Estimates, from a fitted model

# ML-estimated fundamental gap [electron volts]; ML-estimated static dielectric constant ε(0); ML-estimated total thermal conductivity [W m⁻¹ K⁻¹]
Ba0.1Sr0.9TeO4: 3.57 9.7 2.65
Eu4CuGeIrO10: 1.69 15.1 2.95
CsPr(AsS3)2: 2.34 12.2 0.63
EuSe0.5S0.5: 1.85 12.0 2.62
SnTe0.9S0.1: 0.27 139 1.49
EuCdGeS3.88Se0.12: 2.52 10.7 1.28
W0.97Nb0.03Se2: 1.55 12.7 25.2
SrLiSmO3 (Pnma): 5.42 17.4 2.12